Estimates from a network trained on simulations for materials that may not exist (not simulated directly):

SrSc2IrO6 [P21/c] was studied in ML-r²SCAN, where its predicted change in the smallest direct energy gap per unit volumetric strain equals 0.58 eV.